Estimates, from a fitted model

Columns: ML-estimated room-temperature thermal conductivity [W/(m K)]; ML-estimated hardness [gigapascals]
V₄SiTe₄ = 1.78, 3.45
LiY₀.₇₄Lu₀.₂₆F₄ = 4.38, 2.64
W₂SmRbSe₆ = 1.08, 2.57
Nd₃Al₅O₁₂ = 8.3, 15.1
Cs₃Sb₂O₆Br₃ = 0.82, 1.15
Fe₀.₈₅Co₀.₁₅OCl = 4.93, 3.57
Al₀.₆₂In₀.₃₈As = 7.5, 4.77
Rb2Fe3SbO8 = 2.70, 5.6
BeAl₁.₉₉Cr₀.₀₁O₄ = 31.2, 17.8
Li0.1Tl1.9O3 = 2.81, 3.54
Cu₀.₄₆₇₅K₀.₀₈₂₅Ag₀.₄InTe₂ = 1.17, 1.49
CuTmSb = 8.2, 3.64
Cd₀.₁₄Ba₀.₈₆Te = 1.12, 1.47
CoTiS (F4̄3m, #216) = 7.7, 7.9
YAs₂Bi = 10.5, 2.35
Ti₂NaNdO₆ = 1.95, 8.3
CuBCl5 = 1.62, 1.59
Ag₂CdGeSe₄ = 0.55, 1.48
CdAgSb (P4/nmm, #129) = 14.4, 1.47
Pd0.05Mn0.95As0.968 = 6.5, 3.03
MgBaSiO₄ (Pnma, #62) = 2.02, 6.0
Sc3Gd5O12 = 3.04, 9.0
Ni₀.₆Rh₀.₄ = 78, 1.43
MnEu₂Te₃ = 1.26, 1.41